| formula | functional | remark | tensile modulus [GPa] |
|---|---|---|---|
| amorphous Ta-Al-Hf-O (cation ratio Ta:Al:Hf = 56:26:18) | ML-r2SCAN+rVV10 | a learned potential made the glass | 108 |